CdS0.0625Se0.3125Te0.625/Hg0.6875Zn0.3125Se0.0625Te0.9375 on In0.875Al0.125As(001) / ML-HSE06 with spin–orbit coupling (remark: this method failed a lab check) / VBO (CdS0.0625Se0.3125Te0.625 relative to Hg0.6875Zn0.3125Se0.0625Te0.9375) -0.52 eV
interface of GaAs with Al0.625Ga0.375As0.625Sb0.375, pseudomorphic on In0.625Al0.375As(001) / ML-HSE06 with spin–orbit coupling (remark: this method failed a lab check) / VBO (GaAs relative to Al0.625Ga0.375As0.625Sb0.375) 0.14 eV
interface of InP0.75As0.25 with Ge0.5Si0.5, pseudomorphic on GaAs(001) / ML-HSE06 with spin–orbit coupling (remark: this method failed a lab check) / VBO (InAs0.25P0.75 relative to Si0.5Ge0.5) -0.27 eV
interface of Ge with Ge0.6875Si0.3125, pseudomorphic on GaAs(110) / ML-HSE06 with spin–orbit coupling (remark: this method failed a lab check) / VBO (Ge relative to Si0.3125Ge0.6875) 0.21 eV
interface of GaSb with In0.5Al0.0625Ga0.4375As, pseudomorphic on InP(001) / ML-HSE06 with spin–orbit coupling (remark: this method failed a lab check) / VBO (GaSb relative to In0.5Al0.0625Ga0.4375As) 0.87 eV
Si0.90625Ge0.09375/In0.4375Ga0.5625As0.0625P0.9375 on Si0.75Ge0.25(001) / ML-HSE06 with spin–orbit coupling (remark: this method failed a lab check) / VBO (Si0.90625Ge0.09375 relative to In0.4375Ga0.5625As0.0625P0.9375) 0.04 eV
interface of AlSb0.9375As0.0625 with Mg0.625Hg0.375S, pseudomorphic on InP(110) / ML-HSE06 with spin–orbit coupling (remark: this method failed a lab check) / VBO (AlAs0.0625Sb0.9375 relative to Hg0.375Mg0.625S) 1.95 eV
interface of Ga0.8125In0.1875P with In0.5625Ga0.4375As0.375Sb0.625, pseudomorphic on AlAs0.0625P0.9375(001) / ML-HSE06 with spin–orbit coupling (remark: this method failed a lab check) / VBO (In0.1875Ga0.8125P relative to In0.5625Ga0.4375As0.375Sb0.625) -1.57 eV